Neither calculated nor measured, every value below is a machine-learned model's estimate of what the named method would find. Some random noise has been added.

If estimated HSE06 is used for the 1NN complex of P substituting for Ge with Mn substituting for Ge in germanium (remark: all defects neutral), the resulting pair binding energy is 1.99 eV.
Applied to Cr on the Ge sublattice as a nearest neighbour of one Hf atom in an interstitial position in SiGe (F-43m), estimated HSE06 gives the defect binding energy (pair and separate parts all uncharged, positive means bound) as 2.6 eV.
System: the first-neighbour pair formed by S at a site normally held by Si and Ba at a site normally held by Si in silicon; functional: estimated HSE06; binding energy (drop in energy from two distant neutral defects to one neutral pair): 2.99 eV.
Modelling F at a site normally held by Si immediately neighbouring Pd occupying one Ge site in SiGe with estimated HSE06, one finds that the binding energy (neutral pair relative to its separate neutral parts, positive if bound) is 2.23 eV.
As for an extra Zr atom between lattice sites as a nearest neighbour of a single Pt atom replacing Ge in SiGe, the neutral-pair binding energy (positive when the pair is more stable than its separate neutral parts) with estimated HSE06 comes out at 1.9 eV.
